Surrogate-model predictions for real and hypothetical materials (not calculations)

ML-r2SCAN+rVV10 run on Gd2OSe2 (No. 129) finished: shear modulus of elasticity = 38.1 GPa
ML-r²SCAN run on Ca2In2S5 (calcium indium sulfide) (No. 61) finished: shear modulus of elasticity = 22.0 GPa
ML-r2SCAN+U run on NiWSiO6 (No. 9) finished: shear modulus of elasticity = 87 GPa
ML-r²SCAN run on Li2GaAlO4 (P2/m) finished: shear modulus of elasticity = 104 GPa
ML-r2SCAN+rVV10 run on ThSe2 (thorium diselenide) (No. 164) finished: shear modulus of elasticity = 13.6 GPa
ML-r²SCAN run on U9Nb6Bi3C11 (R3m) finished: shear modulus of elasticity = 72 GPa
ML-r2SCAN+U run on CsTlZnF6 (cesium thallium zinc fluoride) (No. 74) finished: shear modulus of elasticity = 22.1 GPa
ML-r²SCAN run on YHfZr2N4 (yttrium hafnium zirconium nitride) (No. 166) finished: shear modulus of elasticity = 162 GPa
ML-r²SCAN run on intermetallic Mg2FeNi4Sc4 (No. 166) finished: shear modulus of elasticity = 41.1 GPa
ML-r²SCAN run on intermetallic Mn3Co (No. 139) finished: shear modulus of elasticity = 73 GPa
ML-r2SCAN+rVV10 run on CsAgSnS3 (cesium silver tin sulfide) (No. 20) finished: shear modulus of elasticity = 10.7 GPa
ML-r²SCAN run on intermetallic Sc4ZnCo3 (No. 123) finished: shear modulus of elasticity = 61 GPa
ML-r2SCAN+rVV10 run on MnTiTe2 (manganese titanium telluride) (No. 25) finished: shear modulus of elasticity = 22.1 GPa
ML-r2SCAN+rVV10 run on Rb2CdI4 (rubidium cadmium iodide) (No. 139) finished: shear modulus of elasticity = 6.0 GPa
ML-r²SCAN run on Rb3Zr16N7O10 (No. 18) finished: shear modulus of elasticity = 70 GPa
ML-r²SCAN run on intermetallic La2AuZn4Al3 (No. 139) finished: shear modulus of elasticity = 45.9 GPa
ML-r2SCAN+rVV10 run on Mg2Cu2NiSnGe2 (No. 115) finished: shear modulus of elasticity = 31.1 GPa
ML-r2SCAN+U run on IrTi5As2O16 (No. 47) finished: shear modulus of elasticity = 107 GPa
ML-r²SCAN run on Ti4InGeN2 (No. 187) finished: shear modulus of elasticity = 101 GPa
ML-r2SCAN+rVV10 run on Ga2NpSe (gallium neptunium selenide) (No. 14) finished: shear modulus of elasticity = 40.8 GPa
ML-r2SCAN+rVV10 run on HgZn4S5 (R3m) finished: shear modulus of elasticity = 28.4 GPa
ML-r2SCAN+rVV10 run on Ba3SrCa2As3P (P21) finished: shear modulus of elasticity = 19.5 GPa
ML-GGA-PBEsol run on intermetallic SrLaIr2Pt2 (No. 99) finished: shear modulus of elasticity = 51 GPa
ML-r²SCAN run on UPt2Si2 (uranium platinum silicide) (No. 129) finished: shear modulus of elasticity = 55 GPa